Estimates from a network trained on simulations for known or invented materials (not calculations).

* AsS2F [I4/m, tetragonal]: ML-r2SCAN m_dh* 2.88 m_0
* Sc4InO2 [Cmcm, orthorhombic]: ML-r2SCAN R(650 nm) 47.3 %
* Zr4CuSi4 [C2/m]: ML-r2SCAN avg. Im ε_inter for λ from 800 to 2500 nm 29.7
* Ta5Ge3N [P63/mcm]: ML-r2SCAN spectral width of the hyperbolic regime 0.000 eV